Estimates, from a fitted model

Datasheet — Ir4URb3O16
ML-estimated volume per atom ........ 17.1 Å³